Machine-learning estimates, not calculations

ML-predicted r2SCAN+rVV10 gives the TaNi3(010)/RuB2(100) interface a work of separation of 5.3 J/m².
ML-predicted r2SCAN+rVV10 predicts that the Ru(10-11)/PbBr2(001) interface (remark: this method failed a lab check: work of separation) has a work of separation of 1.09 J/m².
ML-predicted r2SCAN+rVV10 gives the ScGe(001)/Ta5Si3(110) interface a work of separation of 3.07 J/m².
ML-predicted r2SCAN+rVV10 gives the CoGe(001)/SrHBr(001) interface (remark: this method failed a lab check: work of separation) a work of separation of 0.63 J/m².
ML-predicted r2SCAN+rVV10 gives the GaAs(110)/cubic CsPbBr3(100) interface a work of separation of 0.51 J/m².
ML-predicted r2SCAN+rVV10 gives the As2SO6(001)/BaNiO3(10-10) interface a work of separation of 0.52 J/m².
ML-predicted r2SCAN+rVV10 gives the La(111)/LaGaO3(100) interface (remark: this method failed a lab check: a work of adhesion's change between two substrates) a work of separation of 2.45 J/m².
ML-predicted r2SCAN+rVV10 gives Pm-3m YAg(110) on R-3m RbHoS2(10-14) (remark: this method failed a lab check: work of separation) a work of separation of 1.18 J/m².